According to ML-r2SCAN, the Cu(Tl) alloy at 700 K has a free energy of segregation to grain boundaries of -0.73 eV.

At the ML-r2SCAN level, Li2BaMg2GeTe2 (P-1) shows an electronic permittivity by r2SCAN of 7.85.